Approximate values: calculated results with some random noise added.

Modelling P4/mmm TiAlN2(001) [rock salt (100)] on F-43m AlSb(100) (remark: this method failed a lab check: a barrier's change between two metals on one substrate) with approximate r2SCAN+rVV10 with HSE06 band edges, one finds that the ΦBn is about -0.12 eV.
Applied to NbAu₂(112̄0) on a SnSb₂Te₄(0001) substrate (remark: this method failed a lab check: a barrier's change between two metals on one substrate), approximate r2SCAN+rVV10 with HSE06 band edges gives the ΦBn as 0.13 eV.
The ΦBn that approximate r2SCAN+rVV10 with HSE06 band edges assigns to a film of Cr(110) on Ca-ended CaZrO₃(010) (orthorhombic perovskite type) is 1.37 eV.
In the case of a film of La(111) on BN(0001) (layered boron nitride structure), the ΦBn from approximate r2SCAN+rVV10 with HSE06 band edges is 1.59 eV.
Q: What is the approximate r2SCAN+rVV10 with HSE06 band edges ΦBn for a film of Os(0001) on SrO(110) (rock salt type)? A: about 1.99 eV.
Note on 3C-SiC(100) with a TaV₂ overlayer (remark: this method failed its lab check): ΦBn with approximate r2SCAN with HSE06 band edges is about 0.60 eV.
Note on 3C-SiC(100) with a PtPb₄ overlayer (remark: this method failed its lab check): ΦBn with approximate r2SCAN with HSE06 band edges is 0.25 eV.
The approximate r2SCAN with HSE06 band edges result for the ΦBn of ZnO(101̄0) with a TiGe₂ overlayer (remark: this method failed its lab check) is about 0.08 eV.
Within the approximate r2SCAN with HSE06 band edges approximation, the ΦBn for Si(110) with a WIr₃ overlayer (remark: this method failed its lab check) takes the value about 0.34 eV.
Result for CoGa(110) on a K₂Se(110) substrate (remark: this method failed a lab check: a barrier's change between two metals on one substrate), approximate r2SCAN+rVV10 with HSE06 band edges level, ΦBn: 1.02 eV.
For MoN(112̄0) on an AlGa₃N₄(010) [wurtzite (11-20)] substrate (remark: this method failed a lab check: a barrier's change between two metals on one substrate), approximate r2SCAN+rVV10 with HSE06 band edges gives the ΦBn as 1.16 eV.
Next is AlGaN₂(0001̄) with a Zr₂Ni overlayer (remark: this method failed its lab check), where approximate r2SCAN with HSE06 band edges puts the ΦBn at 1.75 eV.
Checked the approximate r2SCAN with HSE06 band edges ΦBn for GaN(0001) with a RhTe overlayer (remark: this method failed its lab check) and got -0.25 eV.
The approximate r2SCAN+rVV10 with HSE06 band edges number for the ΦBn of Pm-3m SmRh(110) on F-43m ZnTe(110) (remark: this method failed a lab check: a barrier's change between two metals on one substrate; 4f levels left out) is 0.93 eV.
Question: For amorphous HfₓZr₁₋ₓO₂ (x = 0.6)/4H-SiC (remark: a learned potential made the glass; this method failed a lab check: barrier for electrons), what is the conduction band offset ΔEc (positive if lower in 4H-SiC) in approximate r2SCAN with hybrid band edges? Answer: 0.2 eV.
